Rough figures, taken from calculations and perturbed at random.

The approximate PBE0 number for the binding energy (positive if they attract) (C_O(+4) + La_Zr(-1) → C_O–La_Zr(+3)) of the lanthanum–carbon complex (La(Zr)–C(O)) in ordered Hf0.5Zr0.5O2 (Pc, an ordered alloy) (remark: the host may rearrange around C_O–La_Zr(+3); the host may rearrange around C_O(+4)) is about 0.85 eV.
Modelling Ba on Hf's site next to La on Hf's site in monoclinic HfO2 (P21/c) (remark: the host may rearrange around Ba_Hf–La_Hf(0); the host may rearrange around Ba_Hf(0)) with approximate PBE0, one finds that the binding energy (positive if they attract) (Ba_Hf(0) + La_Hf(0) → Ba_Hf–La_Hf(0)) is 0.43 eV.
Modelling the 2D heterostructure PbI2/PtSeTe with approximate r²SCAN+rVV10 with HSE06 band edges, one finds that the electron barrier from the lower sheet into the upper is about -0.47 eV.
In approximate r²SCAN, the segregation energy (from the interior of AlN) associated with a substitutional Zn impurity (Al or Ga site) at the AlN/GaN(0001) interface (2.85×10¹⁴ per cm²) is about -0.2 eV.
The entry for a vacancy of Sn next to interstitial H in rutile SnO2 (P42/mnm) (remark: the host may rearrange around v_Sn–H_i(0); v_Sn–H_i can rearrange into a lower defect) records the approximate PBE0 transition level above valence band (0/-2) as about 2.9 eV.
The predicted binding energy (positive if they attract) (Al_Zr(-1) + Ti_Hf(0) → Al_Zr–Ti_Hf(-1)) for the titanium–aluminum complex (Ti(Hf)–Al(Zr)) in ordered Hf0.5Zr0.5O2 (Pc, an ordered alloy), using approximate HSE, is 0.05 eV.
The table lists the approximate HSE binding energy (positive if they attract) (between neutral defects) for Mg on In's site next to Zr on In's site in bixbyite In2O3 (Ia-3) as about 2.2 eV.
For a system consisting of a copper divacancy (V(Cu)–V(Cu)) in red copper oxide (Cu2O) (Pn-3m) (remark: the host may rearrange around v_Cu(0)), the approximate HSE binding energy (positive if they attract) (between neutral defects) is about 0.25 eV.
For W Σ9(114) GB + O_i (site 1, 2× cell), the segregation energy per defect expected from approximate r²SCAN (VASP, on a learned potential's structure, cutoff ev: 450, mesh ang: 32, semicore: True) is -2.2 eV.
For the hydrogen–vacancy complex (H(i)–V(O)) in cubic scandium sesquioxide (Ia-3), approximate HSE gives the metastable transition level below conduction band (+3/+2) as 2.17 eV.
With approximate r²SCAN, the upper bound on the migration barrier (in all three dimensions) for boron interstitial migration in zircon-type hafnium(IV) silicate (triply positive) is about 2.20 eV.
Density functional theory with approximate HSE puts the binding energy (positive if they attract) (between neutral defects) for the hydrogen–barium complex (H(i)–Ba(Hf)) in monoclinic hafnium(IV) oxide (remark: the host may rearrange around Ba_Hf(0)) at 4.34 eV.
